* TlBi$_{16}$Sc$_{15}$O$_{48}$ (R3, rhombohedral), migration of the Tl vacancy, ion charge: -1, path: the easiest: ML-HSE06 on a learned potential's paths migration barrier E$_m$ 2.49 eV
* Cu2SiS3 (Cmc21), Cu migration by the vacancy mechanism, charge: 1, path: the easiest: ML-HSE06 on a learned potential's paths migration barrier E$_m$ 0.65 eV
* Th$_4$SiAs$_3$ (P2/c, monoclinic), migration of the Th vacancy, path: the easiest: ML-r2SCAN+rVV10 on a learned potential's paths migration barrier E$_m$ 2.44 eV
* Hf3ZrTi9Ge3O32 (C2/c), O migration by the vacancy mechanism, charge: -2, path: the easiest: ML-r2SCAN on a learned potential's paths migration barrier E$_m$ 0.90 eV
* AgAuIn2S4 (I-4), In migration by the interstitial mechanism, charge: 2, path: the easiest: ML-HSE06 on a learned potential's paths migration barrier E$_m$ 0.55 eV
* MgBeCd$_7$Hg$_7$Te$_{16}$ (F$\bar{4}$3m, cubic), interstitial Be (Be$_{\mathrm{i}}$) diffusion, ion charge: 2, path: the easiest: ML-r2SCAN+rVV10 on a learned potential's paths migration barrier E$_m$ 0.79 eV
* BaHf(PO$_4$)$_2$ (C2/m, monoclinic), interstitial P (P$_{\mathrm{i}}$) diffusion, ion charge: 2, path: the easiest: ML-r2SCAN on a learned potential's paths migration barrier E$_m$ 1.25 eV
* Pb$_5$Nb$_4$S$_{15}$ (P$\bar{3}$c1, trigonal), migration of the Pb vacancy, ion charge: 2, path: the easiest: ML-HSE06 on a learned potential's paths migration barrier E$_m$ 1.02 eV
* Hf$_2$ZrO$_6$ (C2/m, monoclinic), migration of the O vacancy, ion charge: 2, path: the easiest: ML-r2SCAN on a learned potential's paths migration barrier E$_m$ 0.84 eV
* ScNi$_4$Al (F$\bar{4}$3m, cubic), migration of the Sc vacancy, path: the easiest: ML-r2SCAN on a learned potential's paths migration barrier E$_m$ 1.32 eV
* C$_3$H$_6$O$_2$ (P2$_1$/c, monoclinic), interstitial O (O$_{\mathrm{i}}$) diffusion, ion charge: 2, path: the easiest: ML-r2SCAN on a learned potential's paths migration barrier E$_m$ 0.62 eV
* Na$_3$TaO$_4$ (I$\bar{4}$3m, cubic), migration of the Na vacancy, ion charge: 1, path: the easiest: ML-r2SCAN on a learned potential's paths migration barrier E$_m$ 0.45 eV
* FeF2 (I41/amd), Fe migration by the vacancy mechanism, charge: 2, path: the easiest: ML-HSE06 on a learned potential's paths migration barrier E$_m$ 0.79 eV
* Th (P6$_3$/mmc, hexagonal), migration of the Th vacancy, path: the easiest: ML-r2SCAN on a learned potential's paths migration barrier E$_m$ 0.54 eV
* ordered inverse spinel Mg$_2$MnO$_4$, migration of the O vacancy, ion charge: -2, path: the easiest: ML-r2SCAN on a learned potential's paths migration barrier E$_m$ 1.08 eV
* InTaN (Pmm2, orthorhombic), interstitial N (N$_{\mathrm{i}}$) diffusion, path: the easiest: ML-r2SCAN on a learned potential's paths migration barrier E$_m$ 1.06 eV
* Bi2Te3 (R-3m), Bi migration by the vacancy mechanism, charge: 3, path: the easiest: ML-r2SCAN+rVV10 on a learned potential's paths migration barrier E$_m$ 1.41 eV
* Gd$_2$DyY$_5$O$_{12}$ (Ia$\bar{3}$d, cubic), migration of the O vacancy, ion charge: -2, path: the easiest: ML-r2SCAN on a learned potential's paths migration barrier E$_m$ 0.75 eV
* Lu2Ta12V9Ir4 (P6/mmm), V migration by the interstitial mechanism, path: the easiest: ML-r2SCAN on a learned potential's paths migration barrier E$_m$ 0.68 eV
* cubic spinel Zn$_2$SiO$_4$, migration of the Zn vacancy, ion charge: 2, path: the easiest: ML-r2SCAN+U on a learned potential's paths migration barrier E$_m$ 0.36 eV
* BaSrTi$_2$O$_6$ (I4mm, tetragonal), migration of the O vacancy, ion charge: -2, path: the easiest: ML-r2SCAN on a learned potential's paths migration barrier E$_m$ 0.46 eV
* Ca$_4$GeO$_6$ (C2/m, monoclinic), interstitial Ca (Ca$_{\mathrm{i}}$) diffusion, path: the easiest: ML-r2SCAN on a learned potential's paths migration barrier E$_m$ 0.55 eV
* Mg$_{16}$Si$_{17}$N$_{34}$ (F$\bar{4}$3m, cubic), migration of the Mg vacancy, path: the easiest: ML-r2SCAN on a learned potential's paths migration barrier E$_m$ 1.78 eV
* Sc$_2$O$_2$Te (I4/mmm, tetragonal), migration of the Sc vacancy, ion charge: 3, path: the easiest: ML-HSE06 on a learned potential's paths migration barrier E$_m$ 1.95 eV
* ZrTi3Ni4 (Pm-3m), Ni migration by the vacancy mechanism, path: the easiest: ML-r2SCAN on a learned potential's paths migration barrier E$_m$ 0.78 eV
* CeScO3 (Pnma), O migration by the vacancy mechanism, charge: -2, path: the easiest: ML-HSE06 on a learned potential's paths migration barrier E$_m$ 0.75 eV
* Hf$_3$Ti$_3$Mo$_2$N$_4$ (R3m, rhombohedral), migration of the Ti vacancy, path: the easiest: ML-r2SCAN on a learned potential's paths migration barrier E$_m$ 2.87 eV
* Fe (P6$_3$/mmc, hexagonal), interstitial Fe (Fe$_{\mathrm{i}}$) diffusion, path: the easiest: ML-r2SCAN on a learned potential's paths migration barrier E$_m$ 0.32 eV
* BaSr$_7$Cd$_8$O$_{16}$ (Cc, monoclinic), migration of the Cd vacancy, ion charge: 2, path: the easiest: ML-r2SCAN on a learned potential's paths migration barrier E$_m$ 1.36 eV
* SrTe$_2$O$_6$ (P$\bar{3}$1m, trigonal), interstitial Sr (Sr$_{\mathrm{i}}$) diffusion, ion charge: 2, path: the easiest: ML-r2SCAN on a learned potential's paths migration barrier E$_m$ 1.23 eV
* La$_6$Co$_2$C (C2/m, monoclinic), migration of the Co vacancy, path: the easiest: ML-r2SCAN on a learned potential's paths migration barrier E$_m$ 1.05 eV
* ZnGeAs$_2$ (I$\bar{4}$2d, tetragonal), migration of the Zn vacancy, ion charge: 2, path: the easiest: ML-HSE06 on a learned potential's paths migration barrier E$_m$ 1.55 eV